Note: every value here is a machine-learned estimate of the named method's result; none was calculated or measured. Some random noise has been added.

The surrogate r2SCAN number for the interfacial work of separation (both surfaces relaxed, impurity retained by the one that binds it more strongly) of the Pt3Sn(111)/litharge-type PbO(001) junction incorporating 4.4e14 atoms/cm² of Mn (remark: not checked against measurements) is 0.70 J/m2.
As for the Sc interstitial where ScNi2Ga meets Si(001) (remark: an idealized interface), the segregation energy (dopant energy at the best interface site minus that inside the semiconductor) with surrogate r2SCAN comes out at about -1.5 eV.
Here the incremental binding energy (separate cluster and interstitial minus the combined complex, all neutral) for germanium containing a single Ag interstitial attached to a vacancy decorated with four Te on adjacent substitutional sites is given by surrogate HSE06 as 1.4 eV.
Here the binding energy (neutral pair relative to its separate neutral parts, positive if bound) for SiGe with Co occupying one Si site sitting right next to interstitial Li is given by surrogate HSE06 as about 1.7 eV.
For the defect-pair binding energy (all species neutral, positive for attraction) of BN (F-43m) with an interstitial Ti atom sitting right next to a single Ru atom replacing B, surrogate HSE06 yields about 1.14 eV.
The neutral-interstitial binding energy for the defect in silicon made by adding the C interstitial to the vacancy-centred Ga3V cluster, according to surrogate HSE06, is about 4.75 eV.
When the Al_Ge substitutional defect and an extra Zr atom between lattice sites on neighbouring sites in Ge is treated with surrogate HSE06, the binding energy (drop in energy from two distant neutral defects to one neutral pair) is about 1.6 eV.
For the 1NN complex of one P atom in place of a host Si atom with Mo at an interstitial site in silicon, we find the surrogate HSE06 binding energy (separated minus paired, all defects neutral) to be 1.00 eV.
The surrogate r2SCAN prediction for the relaxed interfacial work of separation of the Cr(110)/Si2N2O(010) (sinoite structure) interface after the addition of an amount of N equivalent to 3/4 ML (remark: not checked against measurements) is 1.0 J/m².
Property: pair binding strength (energy by which the neutral pair lies below its separate neutral constituents); system: a complex of the Cl_i defect and a single Mn interstitial at nearest-neighbour separation in zinc-blende BAs; surrogate HSE06 value: 1.6 eV.
In the surrogate HSE06 description of an extra N atom between lattice sites added to a dopant-vacancy complex of composition TeV in Si (Fd-3m), the capture energy (drop in energy on adding one neutral interstitial to the neutral cluster) is about 4.14 eV.
System: Mg(0001) in contact with ζ-Fe2N-type Mo2C(111) across an interface containing a sheet density of 9.2e14 H atoms per cm² (remark: this method has passed no lab check, and failed one on pairs that react); functional: surrogate r2SCAN+rVV10; relaxed work of separation (cost per unit area of detaching the film, with the impurity on the more favourable face): about 2.1 J/m².
Within the surrogate HSE06 approximation, the pair binding strength (energy by which the neutral pair lies below its separate neutral constituents) for a single N atom replacing O and interstitial Ti on neighbouring sites in LaAlO3 takes the value 4.62 eV.
